1. Sc2BO4H (P21): ML-r2SCAN+rVV10 ε_s 13